Surrogate-model predictions

We ran ML-predicted r²SCAN+rVV10 on P4/mmm FePt(101) on Cmcm BaPd(010) and found that its work of separation is 1.64 J/m².

When C2/m Ni3Sn4(001) on Pna21 BiInO3(010) is calculated with ML-predicted r²SCAN+rVV10 (remark: this method failed a lab check: work of separation), the work of separation is 1.2 J/m².

We ran ML-predicted r²SCAN+rVV10 on tetragonal BaTiO$_3$(210) covered by FeSn(10$\bar{1}$0) (remark: this method failed a lab check: work of separation) and found that its work of separation is 1.07 J/m².

When VIr$_3$(100) covered by AlB$_2$(10$\bar{1}$2) is calculated with ML-predicted r²SCAN+rVV10, the work of separation is 4.85 J/m².

We ran ML-predicted r²SCAN+rVV10 on Sb$_2$Te$_3$(0001) covered by Pd$_{13}$Te$_3$(111) (remark: this method failed a lab check: work of separation) and found that its work of separation is 1.6 J/m².

We ran ML-predicted r²SCAN+rVV10 on CuGaTe$_2$(110) covered by PdCoO$_2$(01$\bar{1}$5) (remark: this method failed a lab check: work of separation) and found that its work of separation is 1.47 J/m².

When Zr(10$\bar{1}$1) covered by TbZn(111) is calculated with ML-predicted r²SCAN+rVV10, the work of separation is 2.75 J/m².

When GaAs(100) covered by In(101) is calculated with ML-predicted r²SCAN+rVV10 (remark: this method failed a lab check: work of separation), the work of separation is 1.19 J/m².

When Nb$_4$O$_5$(201) covered by SiTe$_2$(0001) is calculated with ML-predicted r²SCAN+rVV10, the work of separation is 1.5 J/m².

We ran ML-predicted r²SCAN+rVV10 on Pnma BiF3(010) on R-3m KLaTe2(01-12) and found that its work of separation is 0.87 J/m².

When KHoS$_2$(10$\bar{1}$4) covered by WSi$_2$(110) is calculated with ML-predicted r²SCAN+rVV10 (remark: this method failed a lab check: work of separation), the work of separation is 1.14 J/m².

When Au(100) covered by YGe(010) is calculated with ML-predicted r²SCAN+rVV10, the work of separation is 2.76 J/m².